# A fitted model's guesses for known or invented materials (not calculations)

Calculations on Y4SbAsRu2 [P21/m] with ML-DFT (r2SCAN) yield a smallest principal value of unscreened ħω_p of 1.70 eV.
With ML-DFT (r2SCAN), we obtain for Au3 Fe6 Pd1 Sc18 [No. 186] a universal anisotropy factor AU of 0.131.